Predictions of a model fitted to DFT (not calculations).

When the RhTeBr bilayer is calculated with ML-r2SCAN+rVV10 (remark: this method failed a lab check), the W_sep is 0.287 J/m^2.
We ran ML-r2SCAN+rVV10 with HSE06 band edges on a cubic NaCl (110)/hexagonal InN (0001)A heterostructure and found that its VBM of NaCl relative to InN is -2.76 eV.
When non-crystalline 64.3SiO2–19B2O3–16.7ZrO2 (mol%) is calculated with ML-r2SCAN with HSE06's shift (remark: a learned potential made the glass; this method failed a lab check), the estimated optical band gap (Tauc) is 6.13 eV.
We ran ML-DFT-r2SCAN on Sc3CoSi3(20-1) surface (C2/m) and found that its work function is 3.10 eV.
We ran ML-DFT-r2SCAN on the (111) surface of Fe5RhPt4 (Pmmm) and found that its work function is 4.61 eV.
We ran ML-r2SCAN+rVV10 with HSE06 band edges on the orthorhombic ScSi (010)/cubic Mg2Si (111) interface (remark: this method failed a lab check) and found that its n-type SBH is -0.04 eV.
When Li on Sn's site in CsSnBi (C2221) is calculated with ML-r2SCAN+rVV10 with HSE06 band edges (remark: further charges may be stable), the trap level Et − Ev (0/−1) is 0.37 eV.
We ran ML-DFT-HSE06 on Ca2TiZnO5 (Pnma) and found that its electronic part of the relative permittivity (εel) is 3.96.